# Estimates from a network trained on simulations

Zn3HgTe4 (I-42m, No. 121) by ML-r2SCAN => optical dielectric constant calculated with r2SCAN 8.8
β-WCl6 by ML-r²SCAN and r²SCAN+rVV10 => ion-clamped dielectric constant 4.52
FeF5 (Pbcm) by ML-HSE06 => ion-clamped dielectric constant 2.68
Mg2Zn6Fe3CoS12 (C2) by ML-r2SCAN => optical dielectric constant calculated with r2SCAN 6.17
Ca3Zn3Cr2N8 (P-3m1) by ML-r2SCAN => ion-clamped dielectric constant 7.50
AgV2AsO8 (P-3m1, No. 164) by ML-r2SCAN => ion-clamped dielectric constant 4.17
ScCrO(MnO3) (Pnma, No. 62) by ML-HSE06 => ion-clamped dielectric constant 4.71
Th5AlH2N7 (R-3m, No. 166) by ML-r2SCAN => ion-clamped dielectric constant 7.52
SbRhS (P21/c, No. 14) by ML-HSE06 => ion-clamped dielectric constant 16.4
SrYAgTeSe2 (Cmcm, No. 63) by ML-HSE06 => ion-clamped dielectric constant 6.65
RaInAlTe4 (P4/nbm, No. 125) by ML-r2SCAN => optical dielectric constant calculated with r2SCAN 6.57
BaYBO4 (Cm) by ML-HSE06 => ion-clamped dielectric constant 3.35
PrSnF7 (P21) by ML-r²SCAN0 => ion-clamped dielectric constant 2.01
MnCr2Se2S2 (F-43m, No. 216) by ML-r2SCAN => optical dielectric constant calculated with r2SCAN 8.8
Y2PtO4 (C2/m) by ML-HSE06 => ion-clamped dielectric constant 4.77
Cu16InB15Se32 (I-4, No. 82) by ML-r²SCAN and r²SCAN+rVV10 => ion-clamped dielectric constant 8.8